Estimated by a model fitted to DFT

Formula	Symmetry	Case	Functional	Remark	Result
alpha-quartz silicon dioxide	P3₂21	vanadium in an interstitial position complexed with Mg at the Si position	ML-HSE06	shallow levels aren't counted	transition level above valence band (+2/+1) 0.7 eV
corundum (Al2O3)	-	C_i defect and the S-on-O substitution side by side	ML-predicted HSE06	shallow levels aren't counted	(+6/+4) level measured from the valence band maximum 0 eV
crystalline InGaZnO4, with Ga and Zn ordered in rows	-	Sb on Zn's site next to Si on Zn's site	ML-estimated HSE06	shallow levels aren't counted	location of ε(+3/+2) above the valence band edge 2.78 eV
β-Si3N4	P63/m	nearest-neighbour pair of Ta substituting for Si and Si occupying one N site	ML-estimated HSE06	shallow levels aren't counted	ε(-1/-2) referenced to the valence band edge 4.86 eV